Surrogate-model predictions for materials that may not exist

We ran ML-r2SCAN+rVV10 shifted to the HSE06 gap on KTl2YCl6 (P21/c) and found that its direct-transition absorption onset at α = 10 × 10⁴ cm⁻¹ is 5.6 eV.
When O4VZn2 (I4_1/amd) is calculated with ML-r2SCAN+U shifted to the HSE06 gap, the direct-transition absorption onset at α = 10 × 10⁴ cm⁻¹ is 3.6 eV.
We ran ML-r2SCAN+U+rVV10 shifted to the HSE06 gap on MnBi3Sb3F13 (C2/m) and found that its direct-transition absorption onset at α = 10 × 10⁴ cm⁻¹ is 3.0 eV.
We ran ML-r2SCAN+U shifted to the HSE06 gap on Sr2NiIrO6 (I4/m) and found that its direct-transition absorption onset at α = 10 × 10⁴ cm⁻¹ is 2.3 eV.
We ran ML-r2SCAN shifted to the HSE06 gap on CeNbO5 (C2/c) and found that its direct-transition absorption onset at α = 10 × 10⁴ cm⁻¹ is 3.3 eV.
When AlNbO4 (C2/c) is calculated with ML-r2SCAN shifted to the HSE06 gap, the direct-transition absorption onset at α = 10 × 10⁴ cm⁻¹ is 5.5 eV.
When AlLuSe3 (Cm) is calculated with ML-r2SCAN+rVV10 shifted to the HSE06 gap, the direct-transition absorption onset at α = 10 × 10⁴ cm⁻¹ is 3.6 eV.
We ran ML-r2SCAN shifted to the HSE06 gap on PbBi2O4 (C2) and found that its direct-transition absorption onset at α = 10 × 10⁴ cm⁻¹ is 3.6 eV.